Estimated by a model fitted to DFT

* hexagonal TaB₂(0001)/hexagonal CoSn(0001) stack: estimated r2SCAN+rVV10 work of separation 5.3 J m-2
* cubic KZnF₃(110)/tetragonal CuInS₂(101) stack: estimated r2SCAN+rVV10 work of separation 0.72 J m-2
* W(100) [Pm3̄n]/rhombohedral HgIn(101̄4) stack: estimated r2SCAN+rVV10 work of separation 2.96 J m-2
* Pb(111)/CaTiO₃(001) stack: estimated r2SCAN+rVV10 (remark: this method failed a lab check: a work of adhesion's change between two substrates) work of separation 0.41 J m-2